Machine-learning estimates, not calculations

monoclinic ZrO2 (P21/c), Cd on Zr's site next to F on O's site / ML-hybrid DFT (HSE06) / binding energy (positive if they attract) (Cd_Zr(-2) + F_O(+1) → Cd_Zr–F_O(-1)) 0.86 eV
wurtzite ZnO (P63mc), Ga on Zn's site next to interstitial vanadium (V, which isn't a vacancy) / ML-estimated hybrid DFT (HSE06) / binding energy (positive if they attract) (Ga_Zn(+1) + vanadium_i(+2) → Ga_Zn–vanadium_i(+3)) -1.06 eV
monoclinic HfO2 (P21/c), La on Hf's site next to a vacancy of Hf / ML-estimated hybrid DFT (HSE06) / binding energy (positive if they attract) (La_Hf(-1) + v_Hf(-2) → La_Hf–v_Hf(-3)) 0.77 eV
CuAu-type In$_{0.5}$Ga$_{0.5}$As, Te-F pair (Te$_{\mathrm{As}}$–F$_{\mathrm{i}}$), ordered alloy / estimated hybrid DFT (HSE06) / binding energy (positive if they attract) (between neutral defects) 1 eV
Si3N4 (P63/m), Zn migration by the interstitial mechanism, β-phase, charge +1 / surrogate DFT (r2SCAN) / migration barrier 0.13 eV
3C-silicon carbide (F$\bar{4}$3m), diffusion of Si-site Bi via Si vacancies, triply positive / ML-hybrid DFT (HSE06) / migration barrier 7.39 eV
GaAs (gallium arsenide), diffusion of As-site Si via As vacancies, doubly positive / estimated hybrid DFT (HSE06) / migration barrier 2.22 eV
C (Fd-3m), Al on C's site next to interstitial K / ML-estimated hybrid DFT (HSE06) / binding energy (positive if they attract) (Al_C(-1) + K_i(+1) → Al_C–K_i(0)) 1.25 eV
Ge (germanium), C-N pair (C$_{\mathrm{Ge}}$–N$_{\mathrm{i}}$) / ML-hybrid DFT (HSE06) / binding energy (positive if they attract) (C_Ge(0) + N_i(0) → C_Ge–N_i(0)) 0.98 eV
MgO (magnesium oxide), Al-Co pair (Al$_{\mathrm{Mg}}$–Co$_{\mathrm{i}}$) / surrogate hybrid DFT (HSE06) (remark: shallow levels aren't counted) / transition level above valence band (+3/+2) 2.59 eV
HfZrO4 (Pc), Mg on Zr's site next to a vacancy of Zr, an ordered alloy / ML-estimated hybrid DFT (HSE06) (remark: shallow levels aren't counted) / transition level above valence band (0/-1) 1.41 eV
orthorhombic yttrium fluoride (Pnma), Sb diffusing interstitially, triply positive / ML-estimated DFT (r2SCAN) / migration barrier 1.64 eV
AlN (aluminum nitride), H-N pair (H$_{\mathrm{i}}$–N$_{\mathrm{i}}$) / ML-hybrid DFT (HSE06) (remark: shallow levels aren't counted) / transition level above valence band (+1/0) 1.4 eV
quartz (silica) (P3$_2$21), Na-Sb pair (Na$_{\mathrm{Si}}$–Sb$_{\mathrm{Si}}$) / ML-predicted hybrid DFT (HSE06) / binding energy (positive if they attract) (Na_Si(+1) + Sb_Si(+1) → Na_Si–Sb_Si(+2)) 0.32 eV
hexagonal germanium dioxide, Y-Ni pair (Y$_{\mathrm{Ge}}$–Ni$_{\mathrm{i}}$) / ML-hybrid DFT (HSE06) / binding energy (positive if they attract) (between neutral defects) 2.43 eV
ZnSe (zinc selenide), Lu-N pair (Lu$_{\mathrm{Zn}}$–N$_{\mathrm{i}}$) / ML-hybrid DFT (HSE06) / binding energy (positive if they attract) (Fermi level at the valence band's top) -0.13 eV
ceria (CeO2) (Fm-3m), I on O's site next to interstitial Cl / surrogate hybrid DFT (HSE06) / binding energy (positive if they attract) (between neutral defects) 1.23 eV
anatase titanium dioxide (I4$_1$/amd), diffusion of Ti-site Ta via Ti vacancies, triply negative / estimated hybrid DFT (HSE06) / migration barrier 2.87 eV
AlAs (aluminum arsenide), Mo-Zn pair (Mo$_{\mathrm{Al}}$–Zn$_{\mathrm{Al}}$) / ML-hybrid DFT (HSE06) (remark: shallow levels aren't counted) / transition level above valence band (+1/0) 0.66 eV
2H-molybdenum disulfide (P6$_3$/mmc), As-C pair (As$_{\mathrm{S}}$–C$_{\mathrm{i}}$) / ML-predicted hybrid DFT (HSE06) / binding energy (positive if they attract) (between neutral defects) 1.53 eV
α-alumina, Ge-Si pair (Ge$_{\mathrm{Al}}$–Si$_{\mathrm{O}}$) / surrogate hybrid DFT (HSE06) / binding energy (positive if they attract) (Fermi level at mid-gap) 1.85 eV
zinc-blende ZnS, P-Zn pair (P$_{\mathrm{Zn}}$–Zn$_{\mathrm{i}}$) / ML-estimated hybrid DFT (HSE06) / binding energy (positive if they attract) (P_Zn(-1) + Zn_i(0) → P_Zn–Zn_i(-1)) 1.52 eV
zircon (ZrSiO$_4$), Sr-Cl pair (Sr$_{\mathrm{Zr}}$–Cl$_{\mathrm{i}}$) / surrogate hybrid DFT (HSE06) (remark: shallow levels aren't counted) / transition level above valence band (+1/0) 0.62 eV
zinc-blende InP (F-43m), interstitial H next to interstitial Mn / ML-predicted hybrid DFT (HSE06) (remark: shallow levels aren't counted) / transition level above valence band (+2/+1) 0.4 eV
sinoite (disilicon dinitride oxide), pair made of a Si vacancy and a vanadium interstitial / ML-estimated hybrid DFT (HSE06) / binding energy (positive if they attract) (v_Si(0) + vanadium_i(+2) → v_Si–vanadium_i(+2)) 4.26 eV
GaP (gallium phosphide), Co diffusing interstitially, net charge 0 / ML-hybrid DFT (HSE06) / migration barrier 0.44 eV
tetragonal tin monoxide (P4/nmm), Mn diffusing interstitially, doubly positive / ML-estimated DFT (r2SCAN) / migration barrier 0.67 eV
hafnon (hafnium silicate), Ag-La pair (Ag$_{\mathrm{Si}}$–La$_{\mathrm{Si}}$) / ML-hybrid DFT (HSE06) / binding energy (positive if they attract) (Ag_Si(-1) + La_Si(-1) → Ag_Si–La_Si(-2)) 0.42 eV
β-Ga2O3 (C2/m), vacancy of Ga next to a vacancy of Ga / ML-predicted hybrid DFT (HSE06) (remark: shallow levels aren't counted) / transition level below conduction band (-5/-6) 1.21 eV
GaN (gallium nitride), C-N pair (C$_{\mathrm{i}}$–N$_{\mathrm{i}}$) / ML-predicted hybrid DFT (HSE06) / binding energy (positive if they attract) (between neutral defects) 2.25 eV
GaSb (gallium antimonide), Ca-Ta pair (Ca$_{\mathrm{Ga}}$–Ta$_{\mathrm{Ga}}$) / ML-hybrid DFT (HSE06) / binding energy (positive if they attract) (between neutral defects) 0.06 eV
2H-WSe2 (P63/mmc), Re on W's site next to Ti on W's site / surrogate hybrid DFT (HSE06) / binding energy (positive if they attract) (between neutral defects) 1.35 eV